{"compound": "tetragonal Cu2BeGeS4", "space_group": "I-4", "method": "ML-hybrid DFT (HSE06)", "predicted E_gap [eV]": 2.24}
{"compound": "C9H5ClN2O2", "space_group": "P-1", "method": "ML-DD-r²SCANH with spin-orbit coupling", "predicted E_gap [eV]": 4.11}
{"compound": "trigonal Cs3CaMg2I9", "space_group": "P-3m1", "method": "ML-hybrid DFT (HSE06)", "predicted E_gap [eV]": 3.83}
{"compound": "monoclinic Tl2Hg3Se4", "space_group": "C2/c", "method": "ML-hybrid DFT (HSE06)", "predicted E_gap [eV]": 1.73}
{"compound": "orthorhombic ordered Cs0.75Rb0.25S", "space_group": "Pmm2", "method": "ML-hybrid DFT (HSE06)", "predicted E_gap [eV]": 2.60}
{"compound": "trigonal Ba3Al3TaSi2O14", "space_group": "P321", "method": "ML-GW (G₀W₀@r²SCAN)", "predicted E_gap [eV]": 7.27}
{"compound": "tetragonal TlCdAsCl6", "space_group": "P-4m2", "method": "ML-hybrid DFT (HSE06)", "predicted E_gap [eV]": 3.55}
{"compound": "orthorhombic Co2CdSnSe2S2", "space_group": "Pmn21", "method": "ML-HSE06 with spin-orbit coupling", "predicted E_gap [eV]": 1.53}
{"compound": "monoclinic Li2B2PtO6", "space_group": "C2/m", "method": "ML-hybrid DFT (HSE06)", "predicted E_gap [eV]": 3.99}
{"compound": "orthorhombic ordered Na1.5Li1.5As", "space_group": "Cmce", "method": "ML-hybrid DFT (HSE06)", "predicted E_gap [eV]": 1.39}
{"compound": "orthorhombic ErCuGeBi2S6", "space_group": "Cmc21", "method": "ML-hybrid DFT (HSE06)", "remark": "4f levels left out", "predicted E_gap [eV]": 1.59}
{"compound": "TiW(PO4)2", "space_group": "C2/m", "method": "ML-hybrid DFT (HSE06)", "predicted E_gap [eV]": 1.32}
{"compound": "LaTm12Pd3S13", "space_group": "P2/m", "method": "ML-hybrid DFT (HSE06)", "remark": "4f levels left out", "predicted E_gap [eV]": 0.00}
{"compound": "cubic OsGe32Si31", "space_group": "P-43m", "method": "ML-hybrid DFT (HSE06)", "predicted E_gap [eV]": 0.75}
{"compound": "monoclinic LiTi2RuO6", "space_group": "P21/c", "method": "ML-hybrid DFT (HSE06)", "predicted E_gap [eV]": 1.74}
{"compound": "triclinic AgRuBa4", "space_group": "P-1", "method": "ML-hybrid DFT (HSE06)", "predicted E_gap [eV]": 0.00}
{"compound": "orthorhombic Na2PtCl5", "space_group": "Cmcm", "method": "ML-hybrid DFT (HSE06)", "predicted E_gap [eV]": 0.44}
{"compound": "hexagonal Na6Hf2Th3Ge4Te12", "space_group": "P63mc", "method": "ML-hybrid DFT (HSE06)", "predicted E_gap [eV]": 0.09}
{"compound": "cubic Cs2LiGdI6", "space_group": "Fm-3m", "method": "ML-hybrid DFT (HSE06)", "predicted E_gap [eV]": 3.82}
{"compound": "monoclinic ScGdO3", "space_group": "C2/m", "method": "ML-HSEsol", "predicted E_gap [eV]": 5.44}
{"compound": "monoclinic LiOs(PO4)2", "space_group": "C2/m", "method": "ML-hybrid DFT (HSE06)", "predicted E_gap [eV]": 2.20}
{"compound": "monoclinic Co2MgSnTe4", "space_group": "C2/c", "method": "ML-hybrid DFT (HSE06)", "predicted E_gap [eV]": 0.43}
{"compound": "triclinic C12H12Br2PdN2O2", "space_group": "P-1", "method": "ML-hybrid DFT (HSE06)", "predicted E_gap [eV]": 3.24}
{"compound": "rhombohedral MgCdGa2AlAs3S2", "space_group": "R3m", "method": "ML-hybrid DFT (HSE06)", "predicted E_gap [eV]": 1.60}